ML estimates for materials that may not exist (not simulated directly):

Q: What does ML-r²SCAN give for a-Si14.9Y9.1Al8.8Mg5.3O61.9 (remark: a learned potential made the glass)?
A: The ΔE_f is -3.20 eV atom⁻¹.

Q: What does ML-r2SCAN+rVV10 with HSE06 band edges give for Al3Sc(111) bonded to ZnO(10−10)?
A: The n-type SBH is -0.32 eV.